Properties predicted by machine learning for known or invented materials.

formula	space group	theory	estimated E_gap [eV]
TlNiSe4	Pmmn	ML-hybrid DFT (HSE06)	0.00